Calculated results with some random noise added

compound, space group, case, method, remark, result
α-Al2O3, -, Hf_Al-N_O complex, approximate HSE06, -, E(0/-1) − E_VBM 7.96 eV
HfO2, Pca21, complex of a La atom occupying a Hf site and substitutional Sc on the Hf sublattice, approximate HSE06, the host may rearrange around La_Hf–Sc_Hf(+1); the host may rearrange around La_Hf–Sc_Hf(0), E(+1/0) − E_VBM 0.17 eV
HfZrO4, Pc, "La_Hf-Sr_Hf pair, an ordered alloy", approximate HSE06, -, reaction energy gain for La_Hf(-1) + Sr_Hf(-2) → La_Hf–Sr_Hf(-3) -0.4 eV